We study CsMgInSe$_{3}$ (cesium magnesium indium selenide), whose ML-estimated band gap is 2.78 electron volts.
Hi all, just a reminder that the ML-estimated forbidden gap of KCl$_{0.63}$Br$_{0.37}$ is 7.88 electron volts.
Yes — the room-temperature ML-estimated energy gap of BiCuSe4 is 0.34 electronvolts.
Cd3.88Hg0.12STe3 is known to have a room-temperature ML-estimated energy gap of 1.13 electronvolts.
In addition, the ML-estimated band gap of WPb$_{1.85}$Si$_{0.15}$O$_{5}$ is 3.6 eV.
- Co$_{2}$Bi$_{3}$P$_{3}$O$_{14}$: ML-estimated band-gap energy ~ 2.8 eV
One useful number: Cs$_{5}$Bi$_{0.97}$Sb$_{0.03}$P$_{4}$Se$_{12}$ has an ML-estimated band gap E_g of 2.12 eV.
Typical ML-estimated energy gap of Yb2FeSbO7: 3.7 electronvolts